Q: What does ML-HSE06 + spin-orbit coupling give for Cd0.4375Mg0.5625S0.4375Se0.5625/InP on In0.046Al0.954Sb(110) (remark: this method failed a lab check)?
A: The valence-band offset (Cd0.4375Mg0.5625S0.4375Se0.5625 minus InP) is -1.07 eV.

Q: What does ML-HSE06 + spin-orbit coupling give for Zn0.375Mg0.625Se0.625Te0.375/In0.6875Al0.3125As0.9375Sb0.0625 on InP(001) (remark: this method failed a lab check)?
A: The valence-band offset (Zn0.375Mg0.625Se0.625Te0.375 minus In0.6875Al0.3125As0.9375Sb0.0625) is -0.77 eV.

Q: What does ML-HSE06 + spin-orbit coupling give for the junction between InAlAs (In fraction 0.5) and In0.3125Al0.6875As0.9375Sb0.0625 (substrate: In0.25Al0.75As(001)) (remark: this method failed a lab check)?
A: The valence-band offset (In0.5Al0.5As minus In0.3125Al0.6875As0.9375Sb0.0625) is -0.02 eV.

Task: estimate the ML-HSE06 + spin-orbit coupling result for the junction between GeSn (Sn fraction 0.03125) and Zn0.8125Mg0.1875S0.4375Se0.5625 (substrate: ZnSe(001)) (remark: this method failed a lab check).
Answer: valence-band offset (Ge0.96875Sn0.03125 minus Zn0.8125Mg0.1875S0.4375Se0.5625) 1.95 eV

Task: estimate the ML-HSE06 + spin-orbit coupling result for the junction between In0.0625Al0.3125Ga0.625N and AlGaN (Al fraction 0.5) (substrate: GaN(0001)) (remark: this method failed a lab check).
Answer: valence-band offset (In0.0625Al0.3125Ga0.625N minus Al0.5Ga0.5N) 0.17 eV

Q: What does ML-HSE06 + spin-orbit coupling give for the junction between GaAsP (P fraction 0.6875) and In0.0625Al0.8125Ga0.125P (substrate: GaP(110)) (remark: this method failed a lab check)?
A: The valence-band offset (GaAs0.3125P0.6875 minus In0.0625Al0.8125Ga0.125P) is 0.69 eV.

Task: estimate the ML-HSE06 + spin-orbit coupling result for the junction between InAs and ZnCdTe (Zn fraction 0.8125) (substrate: In0.25Ga0.75Sb(001)) (remark: this method failed a lab check).
Answer: valence-band offset (InAs minus Zn0.8125Cd0.1875Te) 0.14 eV

Q: What does ML-HSE06 + spin-orbit coupling give for the junction between ZnCdTe (Zn fraction 0.25) and HgCdTe (Hg fraction 0.6875) (substrate: CdTe(001)) (remark: this method failed a lab check)?
A: The valence-band offset (Zn0.25Cd0.75Te minus Hg0.6875Cd0.3125Te) is -0.30 eV.

Q: What does ML-HSE06 + spin-orbit coupling give for the junction between AlAsP (P fraction 0.625) and GaAsP (P fraction 0.1875) (substrate: AlP(001)) (remark: this method failed a lab check)?
A: The valence-band offset (AlAs0.375P0.625 minus GaAs0.8125P0.1875) is -0.89 eV.

Task: estimate the ML-HSE06 + spin-orbit coupling result for In0.125Ga0.875As/Zn0.5625Mg0.4375S on ZnS(001) (remark: this method failed a lab check).
Answer: valence-band offset (In0.125Ga0.875As minus Zn0.5625Mg0.4375S) 2.23 eV

Q: What does ML-HSE06 + spin-orbit coupling give for In0.6875Al0.0625Ga0.25As/Al0.625Ga0.375As0.0625Sb0.9375 on Al0.5625Ga0.4375Sb(001) (remark: this method failed a lab check)?
A: The valence-band offset (In0.6875Al0.0625Ga0.25As minus Al0.625Ga0.375As0.0625Sb0.9375) is -0.18 eV.

Task: estimate the ML-HSE06 + spin-orbit coupling result for the junction between GaAsSb (Sb fraction 0.625) and In0.5Al0.4375Ga0.0625As (substrate: InP(001)) (remark: this method failed a lab check).
Answer: valence-band offset (GaAs0.375Sb0.625 minus In0.5Al0.4375Ga0.0625As) 0.77 eV

Task: estimate the ML-HSE06 + spin-orbit coupling result for the junction between InP and InGaSb (In fraction 0.25) (substrate: InP(001)) (remark: this method failed a lab check).
Answer: valence-band offset (InP minus In0.25Ga0.75Sb) -1.36 eV

Task: estimate the ML-HSE06 + spin-orbit coupling result for In0.4375Ga0.5625As0.6875P0.3125/AlAs0.625P0.0625Sb0.3125 on AlAs(110) (remark: this method failed a lab check).
Answer: valence-band offset (In0.4375Ga0.5625As0.6875P0.3125 minus AlAs0.625P0.0625Sb0.3125) -0.02 eV

Task: estimate the ML-HSE06 + spin-orbit coupling result for the junction between In0.375Al0.375Ga0.25N and AlGaN (Al fraction 0.5625) (substrate: In0.125Ga0.875N(0001)) (remark: this method failed a lab check).
Answer: valence-band offset (In0.375Al0.375Ga0.25N minus Al0.5625Ga0.4375N) 0.35 eV

Q: What does ML-HSE06 + spin-orbit coupling give for Ge0.9375Sn0.0625/In0.3125Ga0.6875As on GaAs(110) (remark: this method failed a lab check)?
A: The valence-band offset (Ge0.9375Sn0.0625 minus In0.3125Ga0.6875As) is 0.54 eV.

Task: estimate the ML-HSE06 + spin-orbit coupling result for the junction between InAlAs (In fraction 0.625) and InAlAs (In fraction 0.25) (substrate: GaSb(110)) (remark: this method failed a lab check).
Answer: valence-band offset (In0.625Al0.375As minus In0.25Al0.75As) 0.06 eV

Task: estimate the ML-HSE06 + spin-orbit coupling result for the junction between Al0.0625Ga0.9375As0.1875Sb0.8125 and In0.375Ga0.625As0.125Sb0.875 (substrate: GaSb(001)) (remark: this method failed a lab check).
Answer: valence-band offset (Al0.0625Ga0.9375As0.1875Sb0.8125 minus In0.375Ga0.625As0.125Sb0.875) -0.10 eV

Q: What does ML-HSE06 + spin-orbit coupling give for Al0.0625Ga0.9375As0.375P0.625/Zn0.875Cd0.125S0.25Se0.75 on GaAs(001) (remark: this method failed a lab check)?
A: The valence-band offset (Al0.0625Ga0.9375As0.375P0.625 minus Zn0.875Cd0.125S0.25Se0.75) is 0.78 eV.

Q: What does ML-HSE06 + spin-orbit coupling give for the junction between In0.1875Al0.1875Ga0.625As and InAlP (In fraction 0.5625) (substrate: MgS0.5Se0.5(001)) (remark: this method failed a lab check)?
A: The valence-band offset (In0.1875Al0.1875Ga0.625As minus In0.5625Al0.4375P) is 0.60 eV.

Q: What does ML-HSE06 + spin-orbit coupling give for the junction between In0.125Al0.3125Ga0.5625As and InGaP (In fraction 0.375) (substrate: In0.375Ga0.625P(001)) (remark: this method failed a lab check)?
A: The valence-band offset (In0.125Al0.3125Ga0.5625As minus In0.375Ga0.625P) is 0.41 eV.

Q: What does ML-HSE06 + spin-orbit coupling give for the junction between InP and In0.3125Al0.0625Ga0.625As (substrate: InP(001)) (remark: this method failed a lab check)?
A: The valence-band offset (InP minus In0.3125Al0.0625Ga0.625As) is -0.48 eV.

Task: estimate the ML-HSE06 + spin-orbit coupling result for In0.25Ga0.75As0.3125Sb0.6875/Cd0.875Mg0.125S0.6875Se0.3125 on In0.875Al0.125As(001) (remark: this method failed a lab check).
Answer: valence-band offset (In0.25Ga0.75As0.3125Sb0.6875 minus Cd0.875Mg0.125S0.6875Se0.3125) 1.70 eV

Q: What does ML-HSE06 + spin-orbit coupling give for the junction between In0.1875Ga0.8125As0.9375Sb0.0625 and Al0.9375Ga0.0625As0.5Sb0.5 (substrate: In0.125Al0.875Sb(001)) (remark: this method failed a lab check)?
A: The valence-band offset (In0.1875Ga0.8125As0.9375Sb0.0625 minus Al0.9375Ga0.0625As0.5Sb0.5) is 0.31 eV.